# Predictions of a model fitted to DFT for possibly hypothetical materials (not first-principles results)

| formula | space group | system | functional | result |
|---|---|---|---|---|
| CsGeSbTe3 | No. 36 | - | ML-r²SCAN+rVV10 shifted to the HSE06 gap | birefringence at long wavelengths 0.9 |
| LiGe2VO6 | P21/c | - | ML-r²SCAN+U | mean field temperature 30 K |
| K2GdMgBiSe5 | Cc | - | ML-r²SCAN with spin–orbit coupling | valence spin splitting coefficient α 0.192 eV Å |
| Mg2ZrO | Cmmm | - | ML-r2SCAN | states at the Fermi level 0.34 per eV per atom |
| Fe (100) (Im-3m)/CuSe2 (010) (Pnnm) interface | - | - | ML-r²SCAN+rVV10 | contact potential -1.3 eV |
| Bi3Ag | No. 67 | - | ML-r²SCAN+rVV10 | daylight through a 10 nm film 18 % |
| MgP8Te | No. 11 | - | ML-r²SCAN+rVV10 shifted to the HSE06 gap | refractive index at 589 nm (along c) 3.5 |
| Au2GaIn3 | Cc | - | ML-r2SCAN | reflectance (650 nm) 73 % |
| Ba4Ra3BeNb3RuO24 | Cm | - | ML-r²SCAN+U | magnon bandwidth 2.3 meV |
| CuLa3O5 | No. 156 | - | ML-r2SCAN | vibrational free energy (200 K) 29 meV/atom |
| CuZnW2O6 | No. 14 | - | ML-r2SCAN | log moment slope with log volume 0.3 |
| InSr3N3 | No. 63 | at 300 K | ML-r2SCAN | frequency below which heat is carried (90%) 154 cm-1 |